Estimates from a network trained on simulations for materials that may not exist (not first-principles results)

We ran ML-r2SCAN+rVV10 on glassy 25.8Nb2O5–50.3TiO2–23.9MgO (mol%) (remark: a learned potential made the glass) and found that its mass density (ρ) is 4.2 g cm⁻³. When glassy 84.4SiO2–8.7Ta2O5–6.9B2O3 (mol%) is calculated with ML-r2SCAN+rVV10 (remark: a learned potential made the glass), the mass density (ρ) is 3.0 g cm⁻³. When glassy 64.9HfO2–19.6Ta2O5–15.5Y2O3 (mol%) is calculated with ML-r2SCAN+rVV10 (remark: a learned potential made the glass), the mass density (ρ) is 8.2 g cm⁻³. When glassy Ge18Sb20Si12Te50 is calculated with ML-r2SCAN+rVV10 (remark: a learned potential made the glass), the mass density (ρ) is 5.3 g cm⁻³. We ran ML-DFT (r2SCAN) on amorphous Ni33Co51B16 (remark: a learned potential made the glass) and found that its mass density (ρ) is 8.5 g cm⁻³. When glassy Al26Se48Te26 is calculated with ML-r2SCAN+rVV10 (remark: a learned potential made the glass), the mass density (ρ) is 4.5 g cm⁻³. We ran ML-DFT (r2SCAN) on melt-quenched amorphous Fe47Al32Ni21 (remark: a learned potential made the glass) and found that its mass density (ρ) is 6.3 g cm⁻³. When amorphous Zr89Hf11 is calculated with ML-DFT (r2SCAN) (remark: a learned potential made the glass), the mass density (ρ) is 7.3 g cm⁻³. We ran ML-r2SCAN+rVV10 on glassy 69.3HfO2–19.6Ta2O5–11.1Al2O3 (mol%) (remark: a learned potential made the glass) and found that its mass density (ρ) is 8.2 g cm⁻³. We ran ML-r2SCAN+rVV10 on glassy Si0.77Y0.23O1.667N0.145 (remark: a learned potential made the glass) and found that its mass density (ρ) is 3.1 g cm⁻³. We ran ML-DFT (r2SCAN) on melt-quenched amorphous Co63B17Fe16W4 (remark: a learned potential made the glass) and found that its mass density (ρ) is 8.9 g cm⁻³. When amorphous Ni38Si34Hf19Ti9 oxide is calculated with ML-r2SCAN+rVV10 (remark: a learned potential made the glass), the mass density (ρ) is 5.0 g cm⁻³.